Properties predicted by machine learning:

ML-r2SCAN predicts that tetragonal CaMn₄Ni₈RuSe₁₂ in P-4m2 has an E_form of -0.57 eV atom⁻¹.
ML-r2SCAN gives tetragonal Sc₂CrAgC in P4/mmm a direction-averaged coefficient of linear thermal expansion (CLTE) at 300 K of 8.7 ×10⁻⁶ K⁻¹.
ML-r2SCAN gives AlSr on amorphous SiO₂ (remark: a learned potential made the glass) an unrelaxed W_ad of 2.20 J m⁻².
ML-r2SCAN+rVV10 gives P63mc InN(11-20) on P4mm PbTiO3(100) (remark: this method failed a lab check) a work of separation of 2.04 J m⁻².
ML-r2SCAN+rVV10 gives monoclinic TiCr₂O₈ in C2/m an effective hole mass of 3.4 m_e.
ML-HSE06 with spin–orbit coupling gives the Ge₀.₄₆₈₇₅Si₀.₅₃₁₂₅–Ge₀.₄₃₇₅Si₀.₅₆₂₅ heterointerface, (001) orientation, at the in-plane lattice constant of Si₀.₇₅Ge₀.₂₅ (remark: this method failed a lab check) a valence-band edge of Si₀.₅₃₁₂₅Ge₀.₄₆₈₇₅ above that of Si₀.₅₆₂₅Ge₀.₄₃₇₅ of 0.03 eV.
ML-r2SCAN+rVV10 with HSE06 band edges gives monolayer HfS₂/Al(100) (remark: this method failed a lab check) an n-SBH of 0.31 eV.
ML-HSE06 gives the (010) surface of La2ScCrTe6 in P21/c (from the bulk band edges) a VBM depth below vacuum of 5.12 eV.